A fitted model's guesses (not simulated directly).

We ran ML-r2SCAN+rVV10 with HSE06 band edges on a SiO$_{2}$ (100) (I$\bar{4}$2d)/AlGaAs$_{2}$ (100) (P$\bar{4}$m2) [zincblende (110)] heterostructure and found that its E$_{v}$(SiO$_{2}$) - E$_{v}$(AlGaAs$_{2}$) is -4.12 eV.